Estimates for ideal, clean interfaces

LaOBr(001) [P4/nmm] with a CaMg₂As₂(101̄1) [P3̄m1] overlayer / ML-r2SCAN+rVV10 / separation work: 0.36 J/m2
CaCl₂(110) [Pnnm] with a TaB₂(101̄1) [P6/mmm] overlayer / ML-r2SCAN+rVV10 (remark: this method failed a lab check: work of separation) / separation work: 0.43 J/m2
CaO(100) [Fm3̄m] with a Ba₂ZnN₂(001) [I4/mmm] overlayer / ML-r2SCAN+rVV10 / separation work: 0.65 J/m2
HgI₂(001) [P4₂/nmc] with a NdMg₂(111) [Fd3̄m] overlayer / ML-r2SCAN+rVV10 (remark: this method failed a lab check: work of separation) / separation work: 1.78 J/m2
interface between Ce(111) and WC-terminated W₂C(110) / ML-r2SCAN+rVV10 (remark: this method has passed no lab check, and failed one on pairs that react) / ideal work of separation (W_sep): 4.27 J/m2
SrAg₅(101̄0) [P6/mmm] with a TiTc(111) [Pm3̄m] overlayer / ML-r2SCAN+rVV10 / separation work: 2.57 J/m2
CaCrO₄(101) [I4₁/amd] with a CrB₄(001) [Pnnm] overlayer / ML-r2SCAN+rVV10 (remark: this method failed a lab check: work of separation) / separation work: 1.31 J/m2
interface between Co(0001) and WSi₂(110) / ML-r2SCAN+rVV10 (remark: this method has passed no lab check, and failed one on pairs that react) / ideal work of separation (W_sep): 4.25 J/m2